Estimates for ideal, clean interfaces

{"compound": "Pm-3n Nb3Ge(111) on R-3m KDyS2(0001)", "method": "ML-estimated r²SCAN+rVV10", "remark": "this method failed a lab check: work of separation", "work of separation W_sep [J/m2]": 0.44}
{"compound": "P-421c Pd4Se(001) on Pm-3n W(100)", "method": "ML-estimated r²SCAN+rVV10", "work of separation W_sep [J/m2]": 5.34}
{"compound": "YZn (110) on top of BaAg5 (11-21)", "method": "ML-estimated r²SCAN+rVV10", "work of separation W_sep [J/m2]": 1.85}
{"compound": "BaAg5 (11-21) on top of TaON (100)", "method": "ML-estimated r²SCAN+rVV10", "remark": "this method failed a lab check: work of separation", "work of separation W_sep [J/m2]": 1.13}
{"compound": "Al (001) coating on Ca-terminated CaSnO3 (010)", "method": "ML-estimated r²SCAN+rVV10", "remark": "this method failed a lab check: a work of adhesion's change between two substrates", "work of separation W_sep [J/m2]": 1.4}
{"compound": "monoclinic MoO2 (010) on top of SnS2 (0001)", "method": "ML-estimated r²SCAN+rVV10", "remark": "this method failed a lab check: work of separation", "work of separation W_sep [J/m2]": 0.17}
{"compound": "LaMg2 (111) on top of Cr3Si (111)", "method": "ML-estimated r²SCAN+rVV10", "work of separation W_sep [J/m2]": 3.17}
{"compound": "Hf5Te4 (110) on top of NbTe2 (10-1)", "method": "ML-estimated r²SCAN+rVV10", "work of separation W_sep [J/m2]": 0.81}
{"compound": "MoB2 (10-14) on top of HfSe3 (101)", "method": "ML-estimated r²SCAN+rVV10", "remark": "this method failed a lab check: work of separation", "work of separation W_sep [J/m2]": 1.23}
{"compound": "CoSn (10-10) on top of CaWO4 (101)", "method": "ML-estimated r²SCAN+rVV10", "remark": "this method failed a lab check: work of separation", "work of separation W_sep [J/m2]": 0.85}
{"compound": "Nb21S8 (100) on top of CuAu3 (110)", "method": "ML-estimated r²SCAN+rVV10", "work of separation W_sep [J/m2]": 2.88}
{"compound": "TaSe3 (10-1) on top of CaMg2N2 (0001)", "method": "ML-estimated r²SCAN+rVV10", "remark": "this method failed a lab check: work of separation", "work of separation W_sep [J/m2]": 0.47}
{"compound": "Pt6Si5 (001) on top of CsAgO (101)", "method": "ML-estimated r²SCAN+rVV10", "remark": "this method failed a lab check: work of separation", "work of separation W_sep [J/m2]": 0.64}
{"compound": "Cmce Ga(001) on P3121 BeF2(10-11)", "method": "ML-estimated r²SCAN+rVV10", "remark": "this method failed a lab check: work of separation", "work of separation W_sep [J/m2]": 0.46}
{"compound": "Fm-3m Al(110) on Pnma LaInO3(110)", "method": "ML-estimated r²SCAN+rVV10", "remark": "this method failed a lab check: work of separation", "work of separation W_sep [J/m2]": 1.68}
{"compound": "V (111) on top of Zr5Al3C (0001)", "method": "ML-estimated r²SCAN+rVV10", "work of separation W_sep [J/m2]": 4.4}
{"compound": "YSi (001) on top of LaScO3 (100)", "method": "ML-estimated r²SCAN+rVV10", "remark": "this method failed a lab check: work of separation", "work of separation W_sep [J/m2]": 1.41}
{"compound": "PbS (111) on top of GaGeTe (0001)", "method": "ML-estimated r²SCAN+rVV10", "work of separation W_sep [J/m2]": 0.27}
{"compound": "LaRu2 (100) on top of RhSi (100)", "method": "ML-estimated r²SCAN+rVV10", "work of separation W_sep [J/m2]": 3.25}
{"compound": "orthorhombic SrZrO3 (101) on top of BaZrN2 (001)", "method": "ML-estimated r²SCAN+rVV10", "work of separation W_sep [J/m2]": 2.67}
{"compound": "P63/mmc Dy(10-11) on P-3m1 HfSe2(0001)", "method": "ML-estimated r²SCAN+rVV10", "remark": "this method failed a lab check: work of separation", "work of separation W_sep [J/m2]": 1.83}
{"compound": "BaMoO3 (100) on top of SrS2 (112)", "method": "ML-estimated r²SCAN+rVV10", "remark": "this method failed a lab check: work of separation", "work of separation W_sep [J/m2]": 1.7}
{"compound": "ZrSi2 (010) on top of SiC (110) [F-43m]", "method": "ML-estimated r²SCAN+rVV10", "remark": "this method failed a lab check: work of separation", "work of separation W_sep [J/m2]": 2.94}
{"compound": "NbRu (101) on top of LiI (100)", "method": "ML-estimated r²SCAN+rVV10", "remark": "this method failed a lab check: work of separation", "work of separation W_sep [J/m2]": 0.72}
{"compound": "Ta (110) coating on WO2 (100)", "method": "ML-estimated r²SCAN+rVV10", "remark": "this method has passed no lab check, and failed one on pairs that react", "work of separation W_sep [J/m2]": 3.32}
{"compound": "Fe2B (001) on top of Si2CN4 (100)", "method": "ML-estimated r²SCAN+rVV10", "remark": "this method failed a lab check: work of separation", "work of separation W_sep [J/m2]": 1.8}
{"compound": "Li2S (110) on top of AlP (110)", "method": "ML-estimated r²SCAN+rVV10", "work of separation W_sep [J/m2]": 1.53}
{"compound": "MgAu (100) on top of NiSi2 (110)", "method": "ML-estimated r²SCAN+rVV10", "work of separation W_sep [J/m2]": 2.03}
{"compound": "Fm-3m LaH2(111) on P4/mmm Ba2Nb5O9(001)", "method": "ML-estimated r²SCAN+rVV10", "work of separation W_sep [J/m2]": 1.36}
{"compound": "Ti3AlN (110) on top of LiCoO2 (10-14)", "method": "ML-estimated r²SCAN+rVV10", "remark": "this method failed a lab check: work of separation", "work of separation W_sep [J/m2]": 3.91}
{"compound": "InAs (100) on top of BaZrO3 (100)", "method": "ML-estimated r²SCAN+rVV10", "work of separation W_sep [J/m2]": 1.11}
{"compound": "LaVO4 (001) on top of OsAl2 (001)", "method": "ML-estimated r²SCAN+rVV10", "work of separation W_sep [J/m2]": 2.33}